Calculated results with some random noise added

Migration of interstitial fluorine in ZnO (P63mc) (wurtzite, charge -1) was studied in approximate HSE06, where its hopping barrier for long-range diffusion (within the (0 0 1) plane) equals 1.12 eV.

Within approximate r2SCAN, Si on Zr moving with a neighbouring V_Zr [-4] in ZrO2 (monoclinic) is found to have a migration barrier (within the (0 1 -1) plane) of 4.87 eV.

Within approximate r2SCAN, interstitial W atoms in the +6 charge state in HfO2 (Pca21) (polar orthorhombic) is found to have an activation energy for migration (along [0 0 1]) of 2.7 eV.

Within approximate r2SCAN, Sn_i^+2 in WS2 (bulk 2H) (remark: r2SCAN's barrier changed by -0.31 eV from the smaller supercell to the larger, so it may not be converged in the cell's size) is found to have a hopping barrier for long-range diffusion (within the (0 0 1) plane) of 1.29 eV.

Within approximate r2SCAN, the C interstitial with charge +4 in TiO2 (P42/mnm) (rutile) is found to have a migration barrier (along [0 0 1]) of 1.23 eV.

The interstitial Sb atom in the -1 charge state in hexagonal La2O3 was studied in approximate HSE06, where its long-range migration barrier (within the (0 0 1) plane) equals 0.37 eV.

Sb_Si with a neighbouring V_Si in the +1 charge state in 3C-SiC (unpaired electrons: 2) was studied in approximate r2SCAN, where its energy barrier for diffusion (excluding formation) (in all three dimensions) equals 5.83 eV.

Within approximate r2SCAN, Mg migration by the interstitial mechanism in YOF (R-3m) (rhombohedral, charge +2) (remark: The lowest form's or the saddle's largest moves, in the smaller cell and then in HSE06, add up to over 0.8 Å, so HSE06's value is less sure) is found to have a kinetic barrier to long-range diffusion (in all three dimensions) of 2.94 eV.

Within approximate r2SCAN, As in interstitial configuration in the +1 charge state in InP (F-43m) (zinc-blende) (remark: The lowest form's or the saddle's largest moves, in the smaller cell and then in HSE06, add up to over 0.8 Å, so HSE06's value is less sure) is found to have a diffusion barrier (in all three dimensions) of 0.56 eV.

Within approximate HSE06, Al-site Si with an adjacent Al vacancy with charge -2 in Al2O3 (C2/m) (θ-phase) is found to have a rate-limiting migration barrier (along [0 1 0]) of 3.38 eV.

Interstitial B atoms with charge -1 in WSe2 (P63/mmc) (bulk 2H) was studied in approximate HSE06, where its migration barrier (within the (0 0 1) plane) equals 1.65 eV.

Within approximate r2SCAN, Br interstitial, q = +1 in MgO (Fm-3m) (rock-salt) (remark: The lowest form's or the saddle's largest moves, in the smaller cell and then in HSE06, add up to over 0.8 Å, so HSE06's value is less sure) is found to have a hopping barrier for long-range diffusion (in all three dimensions) of 2.05 eV.

The +2 state of S on O moving with a neighbouring V_O in LaAlO3 (rhombohedral) was studied in approximate r2SCAN, where its diffusion barrier (in all three dimensions) equals 0.89 eV.

Within approximate HSE06, the +1 state of Br_i in rutile GeO2 is found to have a long-range migration barrier (along [0 0 1]) of 0.9 eV.

Within approximate HSE06, the Hf interstitial with charge +4 in zinc-blende ZnSe (remark: In r2SCAN a form with the displaced host atom further from the guest, or the host further rearranged, lies up to 0.1 eV below the lowest compact form) is found to have a migration enthalpy (in all three dimensions) of 0.68 eV.

Within approximate HSE06, the interstitial O atom in charge state 0 in zinc-blende BAs is found to have an activation energy for migration (in all three dimensions) of 2.58 eV.

Within approximate r2SCAN, F interstitial, q = -1 in MoS2 (P63/mmc) (bulk 2H) (remark: r2SCAN's barrier changed by -0.11 eV from the smaller supercell to the larger, so it may not be converged in the cell's size) is found to have a migration barrier (within the (0 0 1) plane) of 0.92 eV.

Mobile interstitial Mn carrying total charge +2 in ZnS (F-43m) (zinc-blende, unpaired electrons: 5) was studied in approximate r2SCAN, where its diffusion barrier (in all three dimensions) equals 1.16 eV.

The +2 state of the Ge interstitial in C (diamond-cubic) was studied in approximate HSE06, where its migration barrier (in all three dimensions) equals 5.26 eV.

N atom at an interstitial site in Ta (Im-3m) (bcc) was studied in approximate r2SCAN, where its migration energy (in all three dimensions) equals 1.3 eV.

Within approximate r2SCAN, substitutional Si on the Cu sublattice diffusing with a Cu vacancy in Cu (Fm-3m) (fcc) is found to have a migration barrier (in all three dimensions) of 0.01 eV.

Within approximate r2SCAN, Ti migration by the vacancy mechanism in NiSi2 (Fm-3m) (fluorite-type, on Ni's site, paired with a vacancy of Ni) (remark: In r2SCAN the search met a form with two or more host atoms on other elements' sites, 1.3 eV under the path's top; The r2SCAN search in 96 sites also met a path whose top is at only about 2.2 eV) is found to have a migration barrier (at least along [1 0 1]) of 2.42 eV.

Zr_i(+2) in Sc2O3 (Ia-3) (bixbyite) was studied in approximate r2SCAN, where its rate-limiting migration barrier (in all three dimensions) equals 1.45 eV.

Within approximate r2SCAN, vacancy-assisted Se on As sites (with V_As) in the +2 charge state in zinc-blende AlAs (remark: The guest and the vacancy have formal charges of one sign, so they may repel, and be kept together only by the definition) is found to have a kinetic barrier to long-range diffusion (in all three dimensions) of 2.54 eV.

Au(Co) diffusing via V(Co) in CoSi2 (Fm-3m) (fluorite-type) was studied in approximate r2SCAN, where its hopping barrier for long-range diffusion (in all three dimensions) equals 1.73 eV.

The interstitial Au atom in charge state +1 in hafnon, HfSiO4 was studied in approximate HSE06, where its hopping barrier for long-range diffusion (along [0 0 1]) equals 0.42 eV.

The +1 state of Na(i) in rutile SnO2 was studied in approximate r2SCAN, where its diffusion barrier (along [0 0 1]) equals 0.42 eV.

Within approximate r2SCAN, Sb in interstitial configuration in charge state +1 in Si (Fd-3m) (diamond-cubic) (remark: In r2SCAN a form with the displaced host atom further from the guest, or the host further rearranged, lies up to 0.3 eV below the lowest compact form) is found to have a migration barrier (in all three dimensions) of 1.1 eV.

Within approximate r2SCAN, In in interstitial configuration carrying total charge +1 in wurtzite GaN (remark: In r2SCAN a form with the displaced host atom further from the guest, or the host further rearranged, lies up to 0.2 eV below the lowest compact form) is found to have a diffusion barrier (within the (0 0 1) plane) of 1.7 eV.

Migration of interstitial B in Y3Al5O12 (Ia-3d) (garnet, charge +3) was studied in approximate HSE06, where its energy barrier for diffusion (excluding formation) (in all three dimensions) equals 1.08 eV.

Ag interstitial in the +1 charge state in SrTiO3 (tetragonal) was studied in approximate HSE06, where its long-range migration barrier (in all three dimensions) equals 1.29 eV.

Within approximate HSE06, C atom at an interstitial site, q = 0 in β-Ga2O3 is found to have a long-range migration barrier (along [0 1 0]) of 2.13 eV.